* rhombohedral AlAc2LuO6 (R-3): ML-r2SCAN and HSE06 static dielectric constant κ 31.2
* amorphous Ti72Zr28 oxide: ML-r2SCAN (remark: a learned potential made the glass) zero-frequency dielectric constant 29.2
* ZrS2 (0001)/HgCdTe2 (100) [zincblende (110)] interface: ML-r2SCAN+rVV10 (remark: this method failed a lab check) work of separation (WoS) 0.19 J m-2
* triclinic C28H26N4O6 (P-1): ML-r2SCAN+rVV10 average electron effective mass 6.8 m0
* monoclinic Au11NpBa (C2/m): ML-r2SCAN predicted energy gap 0.00 eV
* monoclinic Cu3NiY4 (Pm), (21-1) surface plane: ML-r2SCAN E_vac − EF 3.32 eV
* orthorhombic In4Fe3MnO12 (Fddd): ML-r2SCAN+U and HSE06 ion-clamped dielectric constant 4.82
* orthorhombic Ni2Li3SbO6 (Fddd): ML-r2SCAN+U (remark: without LO-TO splitting) highest Γ-point phonon frequency 648 1/cm
* rhombohedral CdI2 (cadmium iodide) (R3c): ML-r2SCAN+rVV10 and PBEsol+U ion-clamped dielectric constant 5.33
* HfSe2 monolayer/NbN (100): ML-r2SCAN+rVV10 with HSE06 band edges (remark: this method failed a lab check) n-SBH 0.15 eV
* rhombohedral Al2Be3Te6 (R3): ML-HSEsol formation enthalpy -0.49 eV atom⁻¹
* cubic HfGe (P213): ML-r2SCAN+rVV10 predicted energy gap 0.00 eV